Estimates, from a fitted model

ML-estimated highest optical phonon frequency [cm⁻¹]
Zr₃Al₈C₉: 813
SrCaGa2O5: 773
BaZn₃Ru₄O₁₂: 677
PbICl: 192
Hf8FeSn3Se7N5: 513
SrAg₂Se₂O₈: 857
CsAgN₂: 1525
Rb2SeI6: 187
Na₅InSe₄: 243
Zr₃(BiO₃)₄: 761
NaCuRu₂: 305
TiSe1.96S0.04: 319
FeNbS₄: 434
CaRh₀.₁₄Pt₀.₈₆O₃ (Cmcm): 672
Al₂Mo: 412
Ba₉LiGe₅N₅: 607